Values estimated by a neural network for real and hypothetical materials

| Crystal | Symmetry | System | Method | Remark | Result |
|---|---|---|---|---|---|
| amorphous ZnO–SnO$_2$–Al$_2$O$_3$–SiO$_2$ (69.4 mol% ZnO, 21.8 mol% SnO$_2$, 3.6 mol% Al$_2$O$_3$, 5.2 mol% SiO$_2$) | - | - | ML-DFT-r2SCAN | a learned potential made the glass | total dielectric constant (electronic + ionic) 13 |
| Ba3 P14 | P2_1/c, monoclinic | vacancy on the P sublattice | ML-r²SCAN+rVV10 with HSE06 band edges | further charges may be stable | acceptor ionization energy (0/1−) 1.5 eV |